Approximate values: calculated results with some random noise added.

Note that the approximate hybrid DFT (HSE06) max. ETS over solute jumps for P migration by the vacancy mechanism in SiC (F-43m, 3C, on Si's site, paired with a vacancy of Si, charge +1) (remark: In r2SCAN the search met a form with two or more host atoms on other elements' sites, 3.4 eV under the path's top; The program warned of excitonic_instability at the lowest form or on the highest hop, so an electronic state may not be the lowest; At the highest saddle the closed shell isn't the lowest electronic state; If the spin changes on the way, to 2 unpaired electrons, the barrier in r2SCAN could be as low as 5.68 eV; If the spin changes on the way, to 2 unpaired electrons, the barrier in HSE06 could be as low as 6.40 eV) is about 6.9 eV.
Turning to the niobium-carbon pair (Nb_Zr–C_O) in m-ZrO₂, the approximate DFT (r2SCAN) metastable trap level Et − Ev (+4/+3) amounts to about 1.7 eV.
The predicted max. ETS over solute jumps for diffusion of oxygen-site nitrogen via oxygen vacancies in hexagonal La₂O₃ (P3̄m1, singly negative) (remark: At the highest saddle the closed shell isn't the lowest electronic state), using approximate hybrid DFT (HSE06), is about 2.63 eV.
For the trap depth Ec − Et (0/-1) for oxygen-site nitrogen (N_O) in tetragonal rutile SnO₂, the approximate hybrid DFT (HSE06) value is 0.42 eV.
With the approximate DFT (r2SCAN) functional, the E_seg (relative to bulk GaN) for interstitial F at the AlN/GaN(0001) interface (impurity sheet density 2.85×10¹⁴ cm⁻²) works out to -0.5 eV.
Applied to Si on Al's site next to Si on Al's site in alpha-Al2O3 (R-3c), approximate DFT (r2SCAN) gives the metastable trap level Et − Ev (0/-1) as about 6.52 eV.
For the Pt(110)/ML InSe junction, the work of adhesion W_adh for rigid separation at the approximate r2SCAN+rVV10 level of theory is 1.4 J/m².
For a film of cubic BP(110) on trirutile MgTa₂O₆(100), the valence band offset Ev(film) − Ev(substrate) at the approximate r2SCAN+rVV10 with HSE06 band edges level of theory is 3.9 eV.
Here the segregation energy relative to bulk germanium for Zn in place of Ge at the interface of GaAs on Ge(001) (1.55×10¹⁴ per cm²) is given by approximate DFT (r2SCAN) as -0.5 eV.
The approximate r2SCAN+rVV10 with HSE06 band edges result for the valence band offset Ev(bottom layer) − Ev(top layer) of PbI2 on HfNCl (remark: this method failed a lab check: barrier for holes) is -0.8 eV.
The 3D migration energy Em (upper bound) that approximate DFT (r2SCAN) assigns to diffusion of oxygen-site sulfur via oxygen vacancies in wurtzite BeO (P6₃mc, net charge 0) (remark: At the highest saddle the closed shell isn't the lowest electronic state) is 5.50 eV.
Our approximate hybrid DFT (HSE06) estimate of the trap depth Ec − Et (0/-1) for the fluorine-vacancy pair (Fᵢ–Va_Si) in 4H-SiC (P6₃mc) (remark: v_Si–F_i can rearrange into a lower defect) is about 1.3 eV.
Turning to WSi₂N₄/In2Se3-tet bilayer, the approximate r2SCAN+rVV10 with HSE06 band edges conduction band offset Ec(top layer) − Ec(bottom layer) amounts to 1.10 eV.
What does approximate HSE06 + spin-orbit coupling give for the valence band offset Ev(first layer) − Ev(second layer) of the InₓAl₁₋ₓAs (x = 0.25)/InP interface, strained to InP (001)? about 0.05 eV.
The predicted work of adhesion W_adh for rigid separation for monolayer MoSi2N4 on As(0001), using approximate r2SCAN+rVV10, is 0.1 J/m².
